An isolated Ga solute atom in gold (Au) in R-3m was studied in ML-r2SCAN+rVV10, where its heat of solution from its element equals -0.20 eV. Within ML-r²SCAN, AuGa on F-terminated diamond(111) is found to have an interface energy of -4.85 J/m². Within ML-r2SCAN+rVV10, amorphous Te73Hf20Ti7 oxide (remark: a learned potential made the glass) is found to have a density of 5.98 g/cm³. Within ML-HSE06, TiSi4GeO12 in P4/n is found to have an electronic permittivity of 2.75. SrFeBO4 in I-4 was studied in ML-r²SCAN, where its mean lattice thermal conductivity with one isotope of each element at 300 K by the Boltzmann equation in r2SCAN equals 3.15 W/(m K). Within ML-r2SCAN+U, with HSE06's ε∞, YBi3Mn4O14 in R32 is found to have a static dielectric constant of 48.8. Within an ML model of the study of adsorption in HSE06+D4 (starting from r2SCAN+rVV10's structures), the NaCuCl4 (001) surface in P21/c is found to have an adsorption energy of CO by HSE06+D4 of -0.10 eV. Within ML-r2SCAN+rVV10, FrBrO3 in P1 is found to have an electron effective mass of 1.73 electron masses. NaAlP2S6 in C2 was studied in ML-r2SCAN+rVV10, where its formation energy equals -0.78 eV per atom. Bi2O2(SO3) in P1 was studied in ML-r2SCAN+rVV10, where its hole mass equals 1.43 m_e. Within ML-r²SCAN, a Vac_S^× center in Ti2GaS in P63/mmc (under sulfur-rich conditions) is found to have a formation energy of 4.46 eV. Within ML-r2SCAN+rVV10, amorphous C45H26Mo29 at 1.998 g/cm³ (remark: a learned potential made the glass) is found to have a Young's modulus of 169 GPa.